{"formula": "Na2BaBr4", "sg": "P4/n", "xc": "ML-r²SCAN+rVV10 and r²SCAN", "polaron binding energy E_pol (electron) [meV]": 86}
{"formula": "CaYO(BO3)", "sg": "Pnma", "xc": "ML-DFT-r2SCAN", "polaron binding energy E_pol (electron) [meV]": 172}
{"formula": "Li4Cu2Te3", "sg": "P-3m1", "xc": "ML-DFT-r2SCAN", "polaron binding energy E_pol (electron) [meV]": 24}
{"formula": "NaPaBr6", "sg": "C2/m", "xc": "ML-r²SCAN+rVV10 and r²SCAN", "polaron binding energy E_pol (electron) [meV]": 189}
{"formula": "La(SO4)(OH)", "sg": "C2/c", "xc": "ML-DFT-r2SCAN", "polaron binding energy E_pol (electron) [meV]": 366}
{"formula": "MoPO3Cl", "sg": "P21/c", "xc": "ML-r²SCAN+rVV10 and r²SCAN", "polaron binding energy E_pol (electron) [meV]": 184}
{"formula": "InGeS3", "sg": "P-31m", "xc": "ML-r²SCAN+rVV10 and r²SCAN", "polaron binding energy E_pol (electron) [meV]": 20}
{"formula": "Pb2SiO3", "sg": "Cmc21", "xc": "ML-r²SCAN+rVV10 and r²SCAN", "polaron binding energy E_pol (electron) [meV]": 62}
{"formula": "Lu2Hf2O5Se2", "sg": "I4/mmm", "xc": "ML-DFT-r2SCAN", "polaron binding energy E_pol (electron) [meV]": 112}
{"formula": "CdCu8SnMo6As2S10", "sg": "Cc", "xc": "ML-DFT-r2SCAN", "polaron binding energy E_pol (electron) [meV]": 10}
{"formula": "GaSiO3", "sg": "P-31m", "xc": "ML-DFT-r2SCAN", "polaron binding energy E_pol (electron) [meV]": 133}
{"formula": "Fr2GeCl6", "sg": "Fm-3m", "xc": "ML-r²SCAN+rVV10 and r²SCAN", "polaron binding energy E_pol (electron) [meV]": 62}
{"formula": "AgYO2", "sg": "P63/mmc", "xc": "ML-DFT-r2SCAN", "polaron binding energy E_pol (electron) [meV]": 88}
{"formula": "NdOBr (neodymium oxybromide)", "sg": "Pmmn", "xc": "ML-r²SCAN+rVV10 and r²SCAN", "polaron binding energy E_pol (electron) [meV]": 107}
{"formula": "ThSnBr6", "sg": "P-31c", "xc": "ML-r²SCAN+rVV10 and r²SCAN", "polaron binding energy E_pol (electron) [meV]": 127}
{"formula": "KRbSn7P6Se19S2", "sg": "C2/c", "xc": "ML-r²SCAN+rVV10 and r²SCAN", "polaron binding energy E_pol (electron) [meV]": 35}
{"formula": "KLiTiF6", "sg": "P312", "xc": "ML-DFT-r2SCAN", "polaron binding energy E_pol (electron) [meV]": 430}
{"formula": "ZnAl4Sb4Se", "sg": "R3m", "xc": "ML-r²SCAN+rVV10 and r²SCAN", "polaron binding energy E_pol (electron) [meV]": 6}
{"formula": "BaZn2O3", "sg": "Imm2", "xc": "ML-DFT-r2SCAN", "polaron binding energy E_pol (electron) [meV]": 80}
{"formula": "Ba2Sn2TeSeO12", "sg": "P312", "xc": "ML-DFT-r2SCAN", "polaron binding energy E_pol (electron) [meV]": 130}
{"formula": "SrCaMgAs2", "sg": "Cmc21", "xc": "ML-r²SCAN+rVV10 and r²SCAN", "polaron binding energy E_pol (electron) [meV]": 26}
{"formula": "AcLa2RhO6", "sg": "P4/m", "xc": "ML-DFT-r2SCAN", "polaron binding energy E_pol (electron) [meV]": 211}
{"formula": "MoSi4P4", "sg": "P1", "xc": "ML-DFT-r2SCAN", "polaron binding energy E_pol (electron) [meV]": 3}
{"formula": "ZnAl2Se2Te2", "sg": "C2", "xc": "ML-DFT-r2SCAN", "polaron binding energy E_pol (electron) [meV]": 16}
{"formula": "Be5SeS4", "sg": "P3m1", "xc": "ML-DFT-r2SCAN", "polaron binding energy E_pol (electron) [meV]": 41}
{"formula": "RbBr (rubidium bromide)", "sg": "Pm-3m", "xc": "ML-r²SCAN+rVV10 and r²SCAN", "polaron binding energy E_pol (electron) [meV]": 53}
{"formula": "WMoN4H4", "sg": "I-42d", "xc": "ML-r²SCAN+rVV10 and r²SCAN", "polaron binding energy E_pol (electron) [meV]": 31}
{"formula": "Be3Ta2O8", "sg": "C2/c", "xc": "ML-DFT-r2SCAN", "polaron binding energy E_pol (electron) [meV]": 310}
{"formula": "Pm3CuSnS7", "sg": "P63", "xc": "ML-DFT-r2SCAN", "polaron binding energy E_pol (electron) [meV]": 49}
{"formula": "LiBSe2", "sg": "I-42d", "xc": "ML-r²SCAN+rVV10 and r²SCAN", "polaron binding energy E_pol (electron) [meV]": 29}
{"formula": "CsTaPS6", "sg": "P21/c", "xc": "ML-r²SCAN+rVV10 and r²SCAN", "polaron binding energy E_pol (electron) [meV]": 80}
{"formula": "CaZn2O3", "sg": "Cc", "xc": "ML-DFT-r2SCAN", "polaron binding energy E_pol (electron) [meV]": 84}